formula; symmetry; case; method; remark; result
Ag₃CrO₈P₂; P1̄, triclinic; -; ML-r²SCAN+U; -; heat of formation -1.83 eV per atom
Zn2GaGeI3; Pmm2; -; ML-r²SCAN+rVV10, quasi-harmonic to first order; -; mean linear thermal expansion coefficient at 300 K from r2SCAN 13.3 ×10⁻⁶ K⁻¹
Co₂LuNi; Cmcm, orthorhombic; -; ML-r2SCAN; -; modulus of rigidity (G) 53 GPa
As₂Be₄Te; P4₂/nmc, tetragonal; -; ML-HSE06; -; estimated bandgap energy 1.24 eV
two-layer Cu₂TlSe₃ slab; -; -; ML-r²SCAN+rVV10; this method failed a lab check; energy per unit area required to separate the layers 0.398 J m⁻²
Cd₃P₃Pr; P6₃/mmc, hexagonal; -; ML-r2SCAN; -; effective mass of electrons 0.55 mₑ
AgCo₂; I4/mmm, tetragonal; (103)-oriented surface; ML-BEEF-vdW, on RPBE's structures; -; E_ads(H) from BEEF-vdW -0.28 eV
B₁₂Pd₄Sb₁₂Ta₃Ti₅W₇; I4/mmm, tetragonal; -; ML-r2SCAN; -; bulk modulus K 96 GPa